Machine-learning estimates, not calculations

crystal, symmetry, system, functional, remark, result
baddeleyite (ZrO2), -, Sr_Zr-Te_O pair, estimated HSE06, -, binding energy at E_F = the host's own trapped hole's level 1.38 eV
β-Ga2O3, C2/m, P on the Ga sublattice paired with substitutional P on the Ga site at nearest-neighbour distance, ML-estimated HSE06, shallow levels aren't counted, position of the +4/+2 level above the VBM 2.79 eV
α-Al2O3, -, interstitial O atom adjacent to Sc on the Al sublattice, ML-estimated HSE06, shallow levels aren't counted, energy of the 0/-2 transition below the conduction band bottom 4.01 eV
diamond, -, Na_i defect adjacent to the C vacancy, ML-estimated HSE06, -, binding energy for v_C(-2) + Na_i(+1) → v_C–Na_i(-1) 6.62 eV
orthorhombic Si2N2O, -, S_O-Cl_i pair, ML-HSE06, -, association energy for S_O(0) + Cl_i(+1) → S_O–Cl_i(+1) 1.12 eV
HfZrO4, Pc, "C_O-K_i complex, an ordered alloy", ML-estimated HSE06, -, binding energy of the complex formed via C_O(+6) + K_i(+1) → C_O–K_i(+7) -0.57 eV
tetragonal SrTiO3, I4/mcm, substitutional C on the O site with Zr at a site normally held by Ti as its nearest neighbour, ML-predicted HSE06, -, binding energy of the -2 complex -0.31 eV
rhombohedral LiTaO3, -, interstitial Se atom with charge +2, ML-predicted r2SCAN, -, migration barrier 1.41 eV